Machine-learning estimates, not calculations

{"compound": "I4/mcm Ni2B(101) on R32 Ni3Se2(11-20)", "method": "estimated r²SCAN+rVV10", "interfacial work of separation [J/m2]": 3.6}
{"compound": "rhombohedral NaRhO2 (10-14)/rhombohedral RbLaS2 (0001) junction", "method": "estimated r²SCAN+rVV10", "interfacial work of separation [J/m2]": 0.2}
{"compound": "L10 platinum manganese (001)/orthorhombic Sr3P4 (100) junction", "method": "estimated r²SCAN+rVV10", "remark": "this method failed a lab check: work of separation", "interfacial work of separation [J/m2]": 2.3}
{"compound": "trigonal titanium disulfide (0001)/hexagonal SrAgP (10-12) junction", "method": "estimated r²SCAN+rVV10", "interfacial work of separation [J/m2]": 1.1}
{"compound": "trirutile magnesium bismuthate (101)/orthorhombic strontium zinc oxide (001) junction", "method": "estimated r²SCAN+rVV10", "interfacial work of separation [J/m2]": 1.8}
{"compound": "monoclinic Sr2Ru3O10 (10-1)/hexagonal molybdenum mononitride (10-10) junction", "method": "estimated r²SCAN+rVV10", "interfacial work of separation [J/m2]": 3.7}
{"compound": "hexagonal AuSn (10-10)/cubic strontium sulfide (100) junction", "method": "estimated r²SCAN+rVV10", "remark": "this method failed a lab check: work of separation", "interfacial work of separation [J/m2]": 0.7}
{"compound": "orthorhombic barium zinc oxysulfide (010)/rhombohedral boron subarsenide (01-12) junction", "method": "estimated r²SCAN+rVV10", "interfacial work of separation [J/m2]": 1}